Properties predicted by machine learning for real and hypothetical materials (not calculations)

At the ML-r2SCAN level, OW₂YZr (P4/mmm) shows an interband ε2 (2 eV) of 20.9.

At the ML-r2SCAN level, Mg6Ge2N (Fm-3m) shows an interband ε2 (2 eV) of 22.2.

According to ML-r2SCAN, C₂Cr₂Ge₉Nb₂₂ (Cmmm) has an interband ε2 (2 eV) of 25.0.

According to ML-r2SCAN+rVV10, SSnSr₂ (R3̄m) has an interband ε2 (2 eV) of 6.22.